ML estimates for real and hypothetical materials (not first-principles results).

We ran ML-r²SCAN on tetragonal As5S4 (space group I4/m) and found that its zero point energy is 32.6 meV/atom.

We ran ML-r2SCAN + spin-orbit coupling on K2Zr(PO4)2 (space group P-3) and found that its valence spin splitting coefficient α is 0.0000 eV Å.

When cubic CaHfNi4 (space group F-43m) is calculated with ML-r²SCAN, the interband ε2 (1 eV) is 58.

We ran ML-r2SCAN+rVV10 on trigonal Sr2Co3 (space group P-3m1) and found that its states at the Fermi level is 0.600 per eV per atom.